Crystal, Space group, System, Method, Remark, Trap level E_t − E_v (0/-) [eV]
S1 Se1 Si1, "C2/m, No. 12", F dopant on a S site, ML-r2SCAN+rVV10 with HSE06 band edges, further charges may be stable, 2.18
O11 Sb4 Ta2, "P-1, No. 2", Sb vacancy, ML-r2SCAN with HSE06 band edges, further charges may be stable, 0.92